At the ML-r2SCAN+U level, S2 Se1 Tl2 [C2] shows a m_h* of 0.80 m_e.